Properties predicted by machine learning (not first-principles results)

With ML-DFT (r2SCAN), we obtain for the La$_{2}$GaN$_{3}$(001) surface (No. 15) (from the bulk band edges) an E$_{vac}$ − E$_{VBM}$ of 4.25 eV.